Pm3̄m Mg₃NF₃(100)/Pm3̄m BaSnO₃(110) heterointerface, lattice match 3 by ML-r2SCAN+rVV10 with HSE06 band edges => valence-band offset (Mg₃NF₃ minus BaSnO₃) 1.20 eV
I2₁3 Hg₃S₂Cl₂(100)/Fm3̄m KF(100) heterointerface by ML-r2SCAN+rVV10 with HSE06 band edges => valence-band offset (Hg₃S₂Cl₂ minus KF) 1.65 eV
Ia3̄ Gd₂O₃(110)/Fm3̄m Xe(110) heterointerface by ML-r2SCAN+rVV10 with HSE06 band edges (remark: 4f levels left out) => valence-band offset (Gd₂O₃ minus Xe) 2.44 eV
Pnma GeSe(100)/R3̄m NaErS₂(0001) heterointerface by ML-r2SCAN+rVV10 with HSE06 band edges (remark: 4f levels left out) => valence-band offset (GeSe minus NaErS₂) -0.38 eV